an ML model of a learned potential gives amorphous Al0.67Mg0.21Sc0.12O1.39 a ρ of 3.02 g/cc. ML-r²SCAN+U gives Sr3Mn2GaO9 (P-3m1) a Drude plasma frequency of 1.71 eV. ML-r²SCAN predicts that NbGa3B2 (Amm2, No. 38) has a predicted bandgap of 0.00 eV. ML-r²SCAN+rVV10 predicts that two-layer Sb2CSe2 (remark: this method failed a lab check) has a separation work of 0.330 J m⁻². ML-r²SCAN with hybrid band edges gives a 4H-SiC channel with an a-Zr0.6Si0.4O2 dielectric (remark: a learned potential made the glass; this method failed a lab check) a conduction band offset of Zr0.6Si0.4O2 with respect to 4H-SiC of 1.13 eV. ML-GGA-PBEsol gives La2CrPtC3 (Cmmm, No. 65) a shear modulus G of 58 GPa. ML-HSEsol gives K8Sr8Ta8TeS31 (Pm, No. 6) a predicted bandgap of 2.80 eV. ML-HSE gives the (10-11) face of La2Se2(CN2) (P-31m, No. 162) (from the bulk band edges) an IP of 5.96 eV.